AgGaSe4Zn2 (space group I-42m), bromine-for-selenium substitution
functional: ML-HSE06
remark: further charges may be stable
acceptor ionization energy (0/-): 2.01 eV

B3Ca4KO9 (space group Ama2), nitrogen-for-oxygen substitution
functional: ML-r2SCAN with HSE06 band edges
remark: further charges may be stable
acceptor ionization energy (0/-): 2.52 eV

BaSi(PO4)2 (space group C2/m), N on O's site
functional: ML-r2SCAN with HSE06 band edges
remark: further charges may be stable
acceptor ionization energy (0/-): 2.82 eV

As4Cu2Mg2Sr3 (space group P-3m1), carbon-for-arsenic substitution
functional: ML-DD-RSH-CAM
remark: further charges may be stable
acceptor ionization energy (0/-): 0.02 eV

dimagnesium silicide (space group Fm-3m), lithium-for-magnesium substitution
functional: ML-HSE06
remark: further charges may be stable
acceptor ionization energy (0/-): 0.02 eV

BaS3Te (space group Pnma), antimony-for-tellurium substitution
functional: ML-r2SCAN+rVV10 with HSE06 band edges
remark: further charges may be stable
acceptor ionization energy (0/-): 0.93 eV

NO3PSr2 (space group Pnma), carbon-for-nitrogen substitution
functional: ML-HSE06
remark: further charges may be stable
acceptor ionization energy (0/-): 2.22 eV

SrCd7Se8 (space group F-43m), Cd on Se's site
functional: ML-r2SCAN+rVV10 with HSE06 band edges
remark: further charges may be stable
acceptor ionization energy (0/-): 2.01 eV

Ga2La4O9 cuspidine, lanthanum on the gallium site
functional: ML-DD-RSH-CAM
remark: further charges may be stable
acceptor ionization energy (0/-): 5.84 eV

BaBi2MgSr (space group Cmc2_1), potassium-for-barium substitution
functional: ML-HSE06
remark: further charges may be stable
acceptor ionization energy (0/-): 0.00 eV

HfLi2Te3 (space group Cc), aluminum-for-hafnium substitution
functional: ML-HSE06
remark: further charges may be stable
acceptor ionization energy (0/-): 0.05 eV

copper tungsten sulfide (space group I-42m), tin-for-sulfur substitution
functional: ML-r2SCAN+rVV10 with HSE06 band edges
remark: further charges may be stable
acceptor ionization energy (0/-): 1.74 eV

ordered Mg0.5Zn0.5S (space group Pmc2_1), vacancy on the magnesium sublattice
functional: ML-HSE06
remark: further charges may be stable
acceptor ionization energy (0/-): 1.37 eV

ordered GeSe0.25S0.75 (space group P-1), indium-for-germanium substitution
functional: ML-DD-RSH-CAM
remark: further charges may be stable
acceptor ionization energy (0/-): 0.55 eV

Ge2S4Si (space group P2_1/c), nitrogen-for-sulfur substitution
functional: ML-r2SCAN+rVV10 with HSE06 band edges
remark: further charges may be stable
acceptor ionization energy (0/-): 0.82 eV

ScBiSe3 (space group P21/m), Bi on Se's site
functional: ML-HSE06
remark: further charges may be stable
acceptor ionization energy (0/-): 0.46 eV

carborundum (space group P6_3mc), phosphorus-for-silicon substitution
functional: ML-r2SCAN
remark: further charges may be stable
acceptor ionization energy (0/-): 3.15 eV

Hg2Ge2AsP3 (space group C2), B on Ge's site
functional: ML-r2SCAN with HSE06 band edges
remark: further charges may be stable
acceptor ionization energy (0/-): 0.00 eV

Ga2Li2Se3Te (space group C2), vacancy on the gallium sublattice
functional: ML-HSE06
remark: further charges may be stable
acceptor ionization energy (0/-): 1.15 eV

Hf3O12Sn4Ti (space group R-3), aluminum-for-tin substitution
functional: ML-r2SCAN with HSE06 band edges
remark: further charges may be stable
acceptor ionization energy (0/-): 2.33 eV

NiMoO4 (space group I41/a), interstitial H
functional: ML-DD-RSH-CAM
remark: further charges may be stable
acceptor ionization energy (0/-): 4.51 eV

F6NiSr (space group R-3m), lithium-for-strontium substitution
functional: ML-r2SCAN with HSE06 band edges
remark: further charges may be stable
acceptor ionization energy (0/-): 1.14 eV

NaPt2Se3 (space group P6_3mc), sodium on the selenium site
functional: ML-r2SCAN+rVV10 with HSE06 band edges
remark: further charges may be stable
acceptor ionization energy (0/-): 0.99 eV

Al3N4Y (space group Cm), nickel-for-yttrium substitution
functional: ML-HSE06
remark: further charges may be stable
acceptor ionization energy (0/-): 1.78 eV

InAsSe (space group Pnna), N on Se's site
functional: ML-HSE06
remark: further charges may be stable
acceptor ionization energy (0/-): 0.52 eV

Cu2HgS3SeSi (space group Cm), vacancy on the sulfur sublattice
functional: ML-DD-RSH-CAM
remark: further charges may be stable
acceptor ionization energy (0/-): 1.71 eV

Al3CdSiH18C24N9 (space group P2_1), boron-for-silicon substitution
functional: ML-HSE06
remark: further charges may be stable
acceptor ionization energy (0/-): 1.24 eV

Ti2ON2 (space group Cmc21), N on O's site
functional: ML-HSE06
remark: further charges may be stable
acceptor ionization energy (0/-): 0.53 eV

Ga2InN3 (space group Cmc2_1), magnesium-for-indium substitution
functional: ML-r2SCAN with HSE06 band edges
remark: further charges may be stable
acceptor ionization energy (0/-): 0.18 eV

AsBe2Ge2P3 (space group C2), tellurium-for-arsenic substitution
functional: ML-HSE06
remark: further charges may be stable
acceptor ionization energy (0/-): 1.72 eV

strontium tungsten oxide (space group I4_1/a), nitrogen-for-oxygen substitution
functional: ML-r2SCAN with HSE06 band edges
remark: further charges may be stable
acceptor ionization energy (0/-): 2.54 eV

BeCN2 (space group I-42d), iron-for-beryllium substitution
functional: ML-r2SCAN with HSE06 band edges
remark: further charges may be stable
acceptor ionization energy (0/-): 4.25 eV